# Output of a DFT surrogate for real and hypothetical materials

compound & functional & remark & electron barrier [eV] \\
\hline
amorphous Si0.7Ca0.3O1.7 on Ge & ML-r2SCAN with hybrid band edges & a learned potential made the glass; this method failed a lab check & 3.81 \\
amorphous CaSrO2 on 4H-SiC & ML-r2SCAN with hybrid band edges & a learned potential made the glass; this method failed a lab check & -0.65 \\
indium phosphide covered by amorphous AlLaO3 & ML-r2SCAN with hybrid band edges & a learned potential made the glass; this method failed a lab check & 2.79 \\
4H-SiC covered by amorphous Ga0.8Ge0.2O1.6 & ML-r2SCAN with hybrid band edges & a learned potential made the glass; this method failed a lab check & -0.82 \\
gallium nitride covered by amorphous AcO0.91N0.39 & ML-r2SCAN with hybrid band edges & a learned potential made the glass; this method failed a lab check & 0.35 \\
gallium nitride covered by amorphous Ge0.7B0.3O1.85 & ML-r2SCAN with hybrid band edges & a learned potential made the glass; this method failed a lab check & 1.67 \\
4H-SiC covered by amorphous In2Zn2O5 & ML-r2SCAN with hybrid band edges & a learned potential made the glass; this method failed a lab check & -1.85 \\
amorphous Be0.6La0.4O1.2 on Si & ML-r2SCAN with hybrid band edges & a learned potential made the glass; this method failed a lab check & 2.20 \\
amorphous Tb2O3 on 3C-SiC & ML-r2SCAN with hybrid band edges & a learned potential made the glass; this method failed a lab check; 4f levels left out & 2.57 \\
molybdenum ditelluride monolayer covered by amorphous hafnium silicate & ML-r2SCAN with hybrid band edges & a learned potential made the glass; this method failed a lab check & 1.91 \\
4H-SiC covered by amorphous Pr0.8Sc0.2O1.5 & ML-r2SCAN with hybrid band edges & a learned potential made the glass; this method failed a lab check; 4f levels left out & -0.02 \\
tungsten disulfide monolayer covered by amorphous Hf0.7Si0.3O1.71N0.19 & ML-r2SCAN with hybrid band edges & a learned potential made the glass; this method failed a lab check & 1.85 \\
InGaSb2 covered by amorphous Ca0.6Ti0.4O1.4 & ML-r2SCAN with hybrid band edges & a learned potential made the glass; this method failed a lab check & 2.70 \\
molybdenum diselenide monolayer covered by amorphous La0.7B0.3O1.5 & ML-r2SCAN with hybrid band edges & a learned potential made the glass; this method failed a lab check & 3.40 \\
silicon covered by amorphous SmO0.91N0.39 & ML-r2SCAN with hybrid band edges & a learned potential made the glass; this method failed a lab check; 4f levels left out & 0.84 \\
germanium covered by amorphous erbium disilicate & ML-r2SCAN with hybrid band edges & a learned potential made the glass; this method failed a lab check; 4f levels left out & 3.46 \\
amorphous Ga0.8Nd0.2O1.5 on 4H-SiC & ML-r2SCAN with hybrid band edges & a learned potential made the glass; this method failed a lab check; 4f levels left out & -0.59 \\
4H-SiC covered by amorphous Ge0.7Hf0.3O1.71N0.19 & ML-r2SCAN with hybrid band edges & a learned potential made the glass; this method failed a lab check & 0.22 \\
gallium nitride covered by amorphous Ti0.7N0.3O1.85 & ML-r2SCAN with hybrid band edges & a learned potential made the glass; this method failed a lab check & 0.66 \\
germanium covered by amorphous Si2Pr2O7 & ML-r2SCAN with hybrid band edges & a learned potential made the glass; this method failed a lab check; 4f levels left out & 3.40 \\
tungsten diselenide monolayer covered by amorphous B2Ba2O5 & ML-r2SCAN with hybrid band edges & a learned potential made the glass; this method failed a lab check & 2.97 \\
indium arsenide covered by amorphous Ca0.8Tb0.2O1.1 & ML-r2SCAN with hybrid band edges & a learned potential made the glass; this method failed a lab check; 4f levels left out & 2.81 \\
4H-SiC covered by amorphous Si0.6Ca0.4O1.6 & ML-r2SCAN with hybrid band edges & a learned potential made the glass; this method failed a lab check & 1.94 \\
4H-SiC covered by amorphous Nb0.7Ti0.3O2.35 & ML-r2SCAN with hybrid band edges & a learned potential made the glass; this method failed a lab check & -0.22 \\